Surrogate-model predictions for materials that may not exist (not first-principles results).

Calculations on a neutral nitrogen monovacancy in tetragonal Y9Hf2N13 (#123) (N-rich conditions) with ML-r2SCAN yield a formation energy of -0.5 eV.
Calculations on a neutral oxygen monovacancy in triclinic TcSn9BiW6O32 (#2) (O-rich conditions) with ML-r2SCAN yield a formation energy of 3.4 eV.
With ML-r2SCAN, we obtain for a neutral cadmium monovacancy in tetragonal Mg2HgCdS4 (#121) (Cd-rich conditions) a formation energy of 4.3 eV.
With ML-r²SCAN+rVV10, we obtain for a neutral germanium monovacancy in monoclinic GeZnS3 (#14) (Ge-rich conditions) a formation energy of 2.6 eV.